Machine-learning estimates for known or invented materials (not simulated directly):

formula & symmetry & system & functional & remark & E$_{vac}$ − E$_{VBM}$ [eV] \\
\hline
hexagonal ordered K$_{0.5}$Na$_{0.5}$O & P6$_3$/mmc & (10$\bar{1}$1)-oriented surface & ML-r2SCAN meta-GGA & - & 2.01 \\
tetragonal CaSn$_2$S$_3$ & I4/mmm & (114)-oriented surface & ML-r2SCAN+rVV10 & - & 4.14 \\
tetragonal Rb$_8$Nb$_6$O$_{19}$ & I4/m & (101)-oriented surface & ML-r2SCAN meta-GGA & - & 5.20 \\
cubic Tl$_2$Sb$_2$(SO$_4$)$_3$ & P2$_1$3 & (100)-oriented surface & ML-r2SCAN meta-GGA & - & 6.83 \\
LiGdH2O & Pnma & (102) surface & ML-r2SCAN meta-GGA & - & 4.76 \\
Nd2NiGeO6 & P21/c & (11-1) surface & ML-r2SCAN meta-GGA & 4f levels left out & 5.45 \\
PbZrO4 & Pc & (11-1) surface & ML-r2SCAN meta-GGA & - & 6.94 \\
Sr2Zn2O2SeS & P3m1 & (0001) surface & ML-r2SCAN meta-GGA & - & 5.47 \\
monoclinic Sr$_2$PrSbO$_6$ & P2$_1$/c & (011)-oriented surface & ML-r2SCAN meta-GGA & 4f levels left out & 4.10 \\
Rb2Bi2V2WO12 & C2/c & (33-1) surface & ML-DFT (PBEsol) & - & 6.17 \\
monoclinic Sn$_2$Te$_7$Mo$_2$Se & P2$_1$ & (001)-oriented surface & ML-r2SCAN meta-GGA & - & 5.00 \\
CaCd3In2Ag2S8 & C2/c & (001) surface & ML-r2SCAN+rVV10 & - & 5.76 \\
rhombohedral Sr$_2$GeTeO$_6$ & R$\bar{3}$ & (0001)-oriented surface & ML-r2SCAN meta-GGA & - & 3.89 \\
AsPSe3 & P21/c & (010) surface & ML-r2SCAN+D4 & - & 5.63 \\
Sb2TeS5 & P21/m & (610) surface & ML-r2SCAN+rVV10 & - & 5.68 \\
cubic CaBe$_4$Se$_5$ & P2$_1$3 & (110)-oriented surface & ML-r2SCAN+rVV10 & - & 5.90 \\
hexagonal NI$_3$ & P6$_3$/m & (0001)-oriented surface & ML-r2SCAN+rVV10 & - & 6.16 \\
trigonal CdGeTeO$_6$ & P312 & (11$\bar{2}$2)-oriented surface & ML-r2SCAN+rVV10 & - & 7.52 \\
orthorhombic Ba$_3$WN$_4$ & Pbca & (021)-oriented surface & ML-r2SCAN meta-GGA & - & 2.25 \\
CaGe2O5 & Cmce & (001) surface & ML-r2SCAN meta-GGA & - & 5.85 \\
tetragonal calcium orthogermanate (Ca$_2$GeO$_4$) & P$\bar{4}$2m & (101)-oriented surface & ML-r2SCAN meta-GGA & - & 5.21 \\
monoclinic NiGeO$_2$ & P2$_1$/c & (110)-oriented surface & ML-r2SCAN meta-GGA & - & 5.46 \\
KCdAl2As3 & Ama2 & (010) surface & ML-r2SCAN meta-GGA & - & 3.98 \\
orthorhombic Sc$_2$InSbS$_6$ & Fdd2 & (100)-oriented surface & ML-r2SCAN+rVV10 & - & 5.79 \\